Estimates, from a fitted model

# ML-estimated formation enthalpy [eV/atom]; ML-estimated thermal conductivity k [W/(m K)]; ML-estimated volume per atom [Å³]
V2Sn2O7: -2.2 6.0 11.1
EuAl2Br8: -1.7 0.57 34
Ge0.87Ga0.13: 0.02 19.1 22
MgFeSi2O6: -2.9 4.69 10.4
InCl3: -1.4 1.69 27
Fe3P2: -0.47 5.3 11.7
ZrCu2: -0.17 21.8 15.3
Cu5Te3: -0.15 8.7 19.5